# Learned estimates of DFT results for possibly hypothetical materials

Compound & Theory & Result \\
\hline
RbH(110) [Fm-3m]/LiCl(100) [Fm-3m] heterojunction & ML-r2SCAN+rVV10 with HSE06 band edges & valence band step from LiCl to RbH 2.30 eV \\
Pnma BaBr2(100) on Cc Cu2GeSe3(010) & ML-r2SCAN+rVV10 with HSE06 band edges & valence band step from Cu$_2$GeSe$_3$ to BaBr$_2$ -2.45 eV \\
Bi$_2$In$_4$S$_9$(100) [P2$_1$/m]/BaO$_2$(001) [I4/mmm] heterojunction & ML-r2SCAN+rVV10 with HSE06 band edges & valence band step from BaO$_2$ to Bi$_2$In$_4$S$_9$ -0.82 eV \\
IrF$_3$(01-12) [R-3c]/Ge(110) [Fd-3m] heterojunction & ML-r2SCAN+rVV10 with HSE06 band edges & valence band step from Ge to IrF$_3$ -0.87 eV \\
KHgF$_3$(110) [Pm-3m]/Cu$_2$SnS$_3$(010) [Cc] heterojunction, fit 2 & ML-r2SCAN+rVV10 with HSE06 band edges & valence band step from Cu$_2$SnS$_3$ to KHgF$_3$ -1.30 eV \\
CaPdF$_6$(01-12) [R-3]/Zr$_3$GeO$_8$(001) [I-42m] heterojunction & ML-r2SCAN+rVV10 with HSE06 band edges & valence band step from Zr$_3$GeO$_8$ to CaPdF$_6$ -1.51 eV \\
NaCl(110) [Fm-3m]/SrTiO$_3$(100) [Pm-3m] heterojunction, fit 3 & ML-r2SCAN+rVV10 with HSE06 band edges & valence band step from SrTiO$_3$ to NaCl -0.39 eV \\
BaTiO$_3$(100) [P4mm]/La$_4$Ti$_3$O$_{12}$(10-14) [R-3] heterojunction & ML-r2SCAN+rVV10 with HSE06 band edges & valence band step from La$_4$Ti$_3$O$_{12}$ to BaTiO$_3$ -0.04 eV \\